ML-r2SCAN predicts that barium carbide (BaC2) (C2/c, #15) (at T = 300 K) has an isotopically pure lattice thermal conductivity of 4.4 W/(m K).
ML-r2SCAN+rVV10 gives calcium orthovanadate (Ca3V2O8) (P6_3/m, #176) a mean lattice thermal conductivity with one isotope of each element at 300 K by the Boltzmann equation in r2SCAN of 1.73 W/(m K).